Estimates, from a fitted model

For each compound: ML-estimated shear modulus [GPa]; ML-estimated enthalpy of formation [eV/atom]; ML-estimated fusion temperature [kelvin]; ML-estimated Debye temperature [K]; ML-estimated volume per atom [Å³]
CeCo2C2, 83 -0.35 1761 429 12.12
Al2Fe, 89 -0.30 1501 596 13.07
LaMg5, 20.2 -0.10 969 310 26.2
Al2.93Cr0.05O4 [Fd-3m], 125 -3.4 2132 913 9.04
Lu2YFe10, 58 -0.13 1636 345 14.99
AlB2Os2, 150 -0.37 2083 479 10.69
NiAl4, 54 -0.32 1052 488 15.30
CaNaF3 [Pm-3m], 31.2 -3.7 1290 461 14.05
Y3V4Si4, 66 -0.66 2082 417 17.68
ordered BiAs0.5P0.5, 22.7 -0.02 697 171 26.6
Sm2SrSc2O7, 82 -3.8 2403 495 13.47
Y2O, 54 -2.2 2116 371 19.87
Sc2Fe3Si3O12, 70 -2.9 1761 610 10.62
Nd2NiGa12, 39.6 -0.41 986 297 18.59
Ag0.9Cu0.1Cl, 7.5 -0.66 660 152 21.6
K3CrF6, 19.0 -3.1 1226 341 16.19
CsLaO2, 34.0 -2.9 1919 270 21.2
Mg3Al2Sn3O12 [Ia-3d], 80 -2.7 2083 567 10.80
Ta6AlO7, 118 -2.3 2237 420 11.76
Ti3Si0.9Ge0.1C2, 141 -0.9 2500 777 12.01
TePt5, 38.0 -0.07 1437 180 16.35
Er0.99Gd0.01Si1.67, 59 -0.68 1762 384 18.60
Li2Sm8Sn6O25, 72 -2.9 2053 450 12.87
TaMo2, 91 -0.10 2858 356 16.57
Rb3BaCl5, 8.6 -2.5 975 172 34.4
Os3C9S2O9, 10.4 -0.65 772 218 17.55
Zr6VBi8Pd9, 30.4 -0.56 1240 192 21.7
Rh0.52Ru0.48 [P6_3/mmc], 155 0.00 2244 493 13.59
La1.9Sr0.1Au1.67Cd, 22.0 -0.68 1302 172 26.4
Nd6MnS11, 34.0 -2.2 1723 276 22.4
Ca3GeP, 31.1 -1.0 1634 352 26.2
Co6.32Al0.64Zn0.16W0.88, 96 -0.08 1495 443 11.59